Rough figures, taken from calculations and perturbed at random

We ran approximate HSE06 on the Ta_{Zr}-Si_{Zr} complex in m-ZrO2 and found that its binding energy (positive if they attract) (Si_Zr(0) + Ta_Zr(+1) → Si_Zr–Ta_Zr(+1)) is 0.35 eV. When the H_{i}-N_{O} complex in HfO2 [Pca2_1, No. 29] is calculated with approximate HSE06, the binding energy (positive if they attract) (N_O(+3) + H_i(+1) → N_O–H_i(+4)) is -0.52 eV. When the H_{i}-Y_{Zr} complex in ordered Hf0.5Zr0.5O2 [Pc, No. 7] (ordered alloy) is calculated with approximate HSE06, the binding energy (positive if they attract) (Y_Zr(-1) + H_i(-1) → Y_Zr–H_i(-2)) is 0.3 eV. When the Si_{i}-Se_{Si} complex in Si is calculated with approximate HSE06 (remark: Se_Si–Si_i(0) has rearranged away from the named sites), the binding energy (positive if they attract) (Se_Si(0) + Si_i(0) → Se_Si–Si_i(0)) is 3.22 eV. We ran approximate HSE06 on the O_{i}-Zr_{Si} complex in low quartz (SiO2) and found that its binding energy (positive if they attract) (Zr_Si(0) + O_i(+1) + h⁺ → Zr_Si–O_i(+2)) is 1.95 eV. We ran approximate HSE06 on the H_{i}-La_{Hf} complex in HfSiO4 [I4_1/amd, No. 141] and found that its binding energy (positive if they attract) (La_Hf(-1) + H_i(-1) → La_Hf–H_i(-2)) is 0.09 eV. When the V_{N}-S_{N} complex in BN [F-43m, No. 216] is calculated with approximate HSE06 (remark: S_N–v_N can rearrange into a lower defect; v_N can rearrange into a lower defect), the binding energy (positive if they attract) (S_N(+1) + v_N(+1) → S_N–v_N(+2)) is 0.28 eV. We ran approximate HSE06 on C on Al's site next to Ca on Al's site in α-Al2O3 [R-3c] (remark: C_Al–Ca_Al(-6) can rearrange into a lower defect; C_Al–Ca_Al(-6) has rearranged away from the named sites; the host may rearrange around C_Al–Ca_Al(-6); C_Al–Ca_Al(-6) may not be converged; the host may rearrange around C_Al(-3)) and found that its binding energy (positive if they attract) (C_Al(-3) + Ca_Al(-1) + 2 e⁻ → C_Al–Ca_Al(-6)) is 0.72 eV. We ran approximate HSE06 on F on O's site next to a vacancy of O in bixbyite In2O3 [Ia-3] and found that its binding energy (positive if they attract) (F_O(+1) + v_O(+2) → F_O–v_O(+3)) is -0.49 eV. When Be on Al's site next to Sc on Al's site in wurtzite AlN [P63mc] is calculated with approximate HSE06, the binding energy (positive if they attract) (Be_Al(-1) + Sc_Al(0) → Be_Al–Sc_Al(-1)) is 0.44 eV.